Learned estimates of DFT results for materials that may not exist (not calculations).

[ML-r2SCAN+rVV10] bilayer GeP2Se6 (remark: this method failed a lab check): interfacial work of separation = 0.270 J/m²
[ML-r²SCAN] niobyl arsenate in C2/c: K_0 = 139 GPa
[ML-r²SCAN] Y2Fe3SiMo9Rh in P63/mmc: Drude plasma frequency = 2.48 eV
[ML-r²SCAN] Cr3Rh on top of a-HfSiO4 (remark: a learned potential made the glass): unrelaxed work of separation = 1.51 J/m²